Surrogate-model predictions

With ML-HSE06 hybrid DFT, we obtain for a Co interstitial defect complexed with a Re-for-Hf substitution (Co_{i}–Re_{Hf}) in monoclinic hafnium oxide an Eb for EF at midgap (positive if bound) of 0.08 eV.